Rough figures, taken from calculations and perturbed at random

When Al_{Sc}–Al_{Sc} in C-type Sc₂O₃ is calculated with approximate HSE06, the pair binding energy for (Al_{Sc}–Al_{Sc})⁺ formed from Al_{Sc}⁰ + Al_{Sc}⁺ (positive means attraction) is 0.07 eV.
When the point defect V_{Ga} in hexagonal GaN is calculated with approximate HSE06, the ε(2−/3−) − E_v is 2.22 eV.
We ran approximate HSE06 on Ca_{Hf}–Si_{Hf} in baddeleyite-type HfO₂ (remark: the host may rearrange around Ca_Hf–Si_Hf(+1); a lower state of Ca_Hf–Si_Hf(+1) may be missing; the host may rearrange around Ca_Hf–Si_Hf(0)) and found that its ε(+/0) − E_v is 0.66 eV.
We ran approximate HSE06 on Zn_{In}–Zn_{In} in cubic InP (space group No. 216) and found that its pair binding energy for (Zn_{In}–Zn_{In})²⁻ formed from Zn_{In}⁻ + Zn_{In}⁻ (positive means attraction) is -0.21 eV.
When Ta on Hf's site next to Y on Zr's site in HfZrO4 (space group Pc) (an ordered alloy) is calculated with approximate HSE06 (remark: some electrons of Ta_Hf–Y_Zr(-3) may be the host's own), the ε(−/3−) − E_v is 4.88 eV.
When Ag_{Zn}–S_{O} in wurtzite ZnO (space group No. 186) is calculated with approximate HSE06, the pair binding energy for neutral defects (positive means attraction) is 0.74 eV.
We ran approximate HSE06 on Si_{Ga}–V_{Ga} in monoclinic ZnGaInO₄ (space group No. 10) (ordered alloy structure) (remark: the host may rearrange around Si_Ga–v_Ga(+1); Si_Ga–v_Ga can rearrange into a lower defect; the host may rearrange around v_Ga(0); v_Ga can rearrange into a lower defect) and found that its pair binding energy for (Si_{Ga}–V_{Ga})⁺ formed from Si_{Ga}⁺ + V_{Ga}⁰ (positive means attraction) is 0.55 eV.
When Si_{N}–Oᵢ in beta-Si₃N₄ is calculated with approximate HSE06 (remark: Si_N–O_i(+3) can rearrange into a lower defect; the host may rearrange around Si_N–O_i(+3); Si_N–O_i can rearrange into a lower defect), the pair binding energy for p-type limit, E_F = E_v (positive means attraction) is 4.59 eV.